Estimates for ideal, clean interfaces

| formula | theory | remark | work of separation [J m⁻²] |
|---|---|---|---|
| HfSi2(021) [Cmcm] grown on Mg3Sb2(10-11) [P-3m1] | ML-r2SCAN+rVV10 | this method failed a lab check: work of separation | 0.8 |
| MgPd(111) [Pm-3m] grown on Mo2N(100) [I41/amd] | ML-r2SCAN+rVV10 | - | 3.12 |
| Pm-3m YbHg(100) on I-42d CuAlS2(101) | ML-r2SCAN+rVV10 | this method failed a lab check: work of separation | 1.83 |
| I4/mmm Pt2Si(101) on P63/mmc AlTi4N3(0001) | ML-r2SCAN+rVV10 | - | 4.54 |
| TiIr3(100) [Pm-3m] grown on FePt(001) [P4/mmm] | ML-r2SCAN+rVV10 | - | 6.81 |
| OsAl2(110) [I4/mmm] grown on La4O4Se3(100) [Amm2] | ML-r2SCAN+rVV10 | - | 1 |
| NiSb(10-10) [P63/mmc] grown on Ga(001) [Cmce] | ML-r2SCAN+rVV10 | - | 1.36 |
| PtSi(100) [Pnma] grown on Bi2Se3(0001) [R-3m] | ML-r2SCAN+rVV10 | this method failed a lab check: work of separation | 0.55 |